Surrogate-model predictions

With ML-predicted r2SCAN, we obtain for interstitial indium (Inᵢ) diffusion in 4H-silicon carbide (charge state +3) a migration barrier of 2.28 eV.
With ML-predicted HSE06, we obtain for lithium at an interstitial site next to a fluorine-on-oxygen substitution in alpha-quartz silica in P3₂21 a binding energy of the complex (positive if bound) for (F_{O}–Liᵢ) (q = 0) formed from F_{O} (q = -1) + Liᵢ (q = +1) of 1.76 eV.
Calculations on interstitial molybdenum (Moᵢ) diffusion in zinc-blende boron arsenide (charge state +4) with ML-r2SCAN yield a migration barrier of 2.75 eV.
With surrogate HSE06, we obtain for nickel at an interstitial site next to nickel at an interstitial site in h-boron nitride in P6₃/mmc (remark: shallow levels aren't counted) a (2-/-) defect level above the top of the valence band of 5.5 eV.
Calculations on an oxygen vacancy defect next to a titanium-on-indium substitution in IGZO in P2/m (ordered alloy phase) with surrogate HSE06 yield a binding energy of the complex (positive if bound) for (Ti_{In}–v_{O}) (q = +1) formed from Ti_{In} (q = +1) + v_{O} (q = 0) of -0.25 eV.
Calculations on copper at an interstitial site next to an antimony-on-silicon substitution in zinc-blende Si₀.₅Ge₀.₅ (ordered alloy phase) with ML-estimated HSE06 yield a binding energy of the complex (positive if bound) for (Sb_{Si}–Cuᵢ) (q = +2) formed from Sb_{Si} (q = +1) + Cuᵢ (q = +1) of -0.25 eV.
With ML-HSE06, we obtain for migration of the Sr_{Al}–v_{Al} pair in wurtzite aluminum nitride (charge state -4) a migration barrier of 2.9 eV.
Calculations on a scandium-on-hafnium substitution next to a nitrogen-on-oxygen substitution in baddeleyite-type hafnium oxide with ML-predicted HSE06 yield a binding energy of the complex (positive if bound) for (N_{O}–Sc_{Hf}) (q = +4) formed from N_{O} (q = +4) + Sc_{Hf} (q = 0) of 1.66 eV.
Calculations on an arsenic vacancy defect next to a tantalum-on-aluminum substitution in zinc-blende aluminum arsenide with ML-HSE06 (remark: shallow levels aren't counted) yield a (2+/3+) defect level above the top of the valence band of 0.24 eV.
Calculations on a silicon-on-zinc substitution next to a lutetium-on-zinc substitution in B4 zinc oxide with ML-HSE06 yield a binding energy of the complex (positive if bound) for (Lu_{Zn}–Si_{Zn}) (q = +3) formed from Lu_{Zn} (q = +1) + Si_{Zn} (q = +2) of -0.89 eV.
Calculations on P on C's site next to Pt on C's site in C in Fd-3m with ML-HSE06 yield a binding energy of the complex (positive if bound) for EF at the CBM of 2.47 eV.
Calculations on interstitial selenium (Seᵢ) diffusion in β-silicon nitride (charge state +2) with surrogate r2SCAN yield a migration barrier of 0.25 eV.